# Learned estimates of DFT results (not simulated directly)

[ML-r2SCAN+rVV10] IrI3 (No. 12), temperature: 300 K: monoisotopic lattice thermal conductivity = 3.9 W m⁻¹ K⁻¹
[ML-r2SCAN+rVV10] BaMgZrTe4 (No. 82), temperature: 300: κL (avg., isotopically pure, 300 K, r2SCAN-BTE) = 0.49 W m⁻¹ K⁻¹
[ML-r2SCAN+rVV10] Cr2S3 (No. 2), temperature: 300 K: monoisotopic lattice thermal conductivity = 12.0 W m⁻¹ K⁻¹
[ML-r²SCAN] SnHf2O6 (No. 164), temperature: 300 K: monoisotopic lattice thermal conductivity = 11.6 W m⁻¹ K⁻¹
[ML-r2SCAN+rVV10] Cs2MgCdAs2 (No. 115), temperature: 300: κL (avg., isotopically pure, 300 K, r2SCAN-BTE) = 1.71 W m⁻¹ K⁻¹
[ML-r²SCAN] Li2Sn2Te3 (No. 33), temperature: 300 K: monoisotopic lattice thermal conductivity = 0.79 W m⁻¹ K⁻¹
[ML-r²SCAN] HgGaON (Pca21): κL (avg., isotopically pure, 300 K, r2SCAN-BTE) = 4.3 W m⁻¹ K⁻¹
[ML-r²SCAN] Y2Ge2O7 (No. 19), temperature: 300: κL (avg., isotopically pure, 300 K, r2SCAN-BTE) = 3.5 W m⁻¹ K⁻¹
[ML-r2SCAN+rVV10] Pb3MgSeS3 (No. 217), temperature: 300: κL (avg., isotopically pure, 300 K, r2SCAN-BTE) = 1.08 W m⁻¹ K⁻¹
[ML-r²SCAN] CuInP4 (No. 22): κL (avg., isotopically pure, 300 K, r2SCAN-BTE) = 4.6 W m⁻¹ K⁻¹
[ML-r2SCAN+U+rVV10] La3WO7 (No. 136), temperature: 300 K: monoisotopic lattice thermal conductivity = 2.84 W m⁻¹ K⁻¹
[ML-r2SCAN+rVV10] SrLa2ScHSe6 (No. 4), temperature: 300 K: monoisotopic lattice thermal conductivity = 1.04 W m⁻¹ K⁻¹
[ML-r²SCAN] Al4Cr3InO12 (No. 33), temperature: 300 K: monoisotopic lattice thermal conductivity = 9.3 W m⁻¹ K⁻¹
[ML-r²SCAN] NpPa7Te4O16 (P4222), at 300 K: monoisotopic lattice thermal conductivity = 2.94 W m⁻¹ K⁻¹
[ML-r²SCAN] Zn2Cd3H10S10 (No. 194), temperature: 300 K: monoisotopic lattice thermal conductivity = 1.24 W m⁻¹ K⁻¹
[ML-r2SCAN+rVV10] Ga6GeAs4TeSe4 (P-3m1): κL (avg., isotopically pure, 300 K, r2SCAN-BTE) = 8.6 W m⁻¹ K⁻¹
[ML-r²SCAN] Be4Si3GeAs8 (P21/m), temperature: 300: κL (avg., isotopically pure, 300 K, r2SCAN-BTE) = 52 W m⁻¹ K⁻¹
[ML-r2SCAN+rVV10] Li3Ti4NiPt3In3Sn (Cm), at 300 K: monoisotopic lattice thermal conductivity = 7.0 W m⁻¹ K⁻¹
[ML-r2SCAN+U] BaCrF5 (No. 19), temperature: 300 K: monoisotopic lattice thermal conductivity = 1.27 W m⁻¹ K⁻¹
[ML-r²SCAN] InLaN2 (No. 156): κL (avg., isotopically pure, 300 K, r2SCAN-BTE) = 11.8 W m⁻¹ K⁻¹
[ML-r²SCAN] Sr2InO3Cl (No. 129), temperature: 300: κL (avg., isotopically pure, 300 K, r2SCAN-BTE) = 1.92 W m⁻¹ K⁻¹
[ML-r²SCAN] Li2VF6 (No. 12): κL (avg., isotopically pure, 300 K, r2SCAN-BTE) = 2.18 W m⁻¹ K⁻¹
[ML-r2SCAN+U] Ra2CrNbO6 (No. 225), temperature: 300 K: monoisotopic lattice thermal conductivity = 9.2 W m⁻¹ K⁻¹
[ML-r2SCAN+U] InAlSb2O8 (No. 2), temperature: 300 K: monoisotopic lattice thermal conductivity = 17.3 W m⁻¹ K⁻¹
[ML-r²SCAN] Cr4ZrS2O12 (No. 12), temperature: 300: κL (avg., isotopically pure, 300 K, r2SCAN-BTE) = 3.3 W m⁻¹ K⁻¹
[ML-r2SCAN+rVV10] KGdS2 (No. 166), temperature: 300 K: monoisotopic lattice thermal conductivity = 5.1 W m⁻¹ K⁻¹
[ML-r²SCAN] CdV(PO4)2 (Cc), at 300 K: monoisotopic lattice thermal conductivity = 2.26 W m⁻¹ K⁻¹
[ML-r2SCAN+rVV10] Al4SnSb2S (No. 82), temperature: 300: κL (avg., isotopically pure, 300 K, r2SCAN-BTE) = 13.6 W m⁻¹ K⁻¹
[ML-r2SCAN+rVV10] MnHgS2 (No. 122), temperature: 300: κL (avg., isotopically pure, 300 K, r2SCAN-BTE) = 0.89 W m⁻¹ K⁻¹
[ML-r²SCAN] C10H8N14Zn (No. 2): κL (avg., isotopically pure, 300 K, r2SCAN-BTE) = 1.44 W m⁻¹ K⁻¹
[ML-r²SCAN] K3Sc2V3Ga4O18 (No. 5), temperature: 300 K: monoisotopic lattice thermal conductivity = 1.18 W m⁻¹ K⁻¹
[ML-r2SCAN+rVV10] Cd13TeS12 (R-3): κL (avg., isotopically pure, 300 K, r2SCAN-BTE) = 1.63 W m⁻¹ K⁻¹